crystal	symmetry	method	remark	result
In5Rh2Sc	Immm	ML-r2SCAN meta-GGA	-	estimated band gap 0.00 eV
In0.3125Ga0.6875As0.6875P0.3125/Al0.875Ga0.125As heterostructure (substrate: Al0.5Ga0.5As(001))	-	ML-HSE06 with spin–orbit coupling	this method failed a lab check	conduction band offset (Al0.875Ga0.125As relative to In0.3125Ga0.6875As0.6875P0.3125) 0.30 eV